Estimates for ideal, clean interfaces

* ThNi2 (0001) (P6/mmm) on a Cs2P3 (111) (Fmmm) substrate: estimated r²SCAN+rVV10 (remark: this method failed a lab check: work of separation) work of interfacial separation 1.1 J/m^2